Estimates, from a fitted model

# ML-estimated elastic constant C12 [GPa]; ML-estimated room-temperature thermal conductivity [W/(cm K)]; ML-estimated Debye temperature [K]; ML-estimated atomic volume Ω [Å³]; ML-estimated formation enthalpy [eV/atom]
hafnium niobium oxide HfNbO4 | 107, 0.0333, 484, 11.66, -3.3
Gd-Co compound GdCo | 51, 0.128, 233, 20.1, -0.17
Na2Mg2AsF11 | 28.4, 0.0230, 404, 12.62, -3.1
CeGa2NNi2 | 87, 0.179, 339, 14.45, -0.77
MgPdCl0.1F5.9 | 3.11, 0.0323, 348, 12.29, -2.2
scandium tin oxide Sc2Sn2O7 | 120, 0.0326, 600, 11.59, -2.9
cobalt iodide CoI3 | 9.8, 0.0108, 122, 33.9, -0.26
Cr-Co-Fe compound CrCoFe | 129, 0.258, 461, 11.72, -0.03